Correction: the ML-estimated Debye temperature of Ir0.4Ru0.6 is 474 K.